A fitted model's guesses for real and hypothetical materials (not first-principles results):

Calculations on Ti12Bi2TeRu3C6 [P-6m2] with ML-r2SCAN yield a CIELAB lightness L* of 77.2.
With ML-r²SCAN shifted to the HSE06 gap, we obtain for K2Ca(CS3)2 [R-3m] an ordinary-ray index of refraction at a wavelength of 589 nm of 2.16.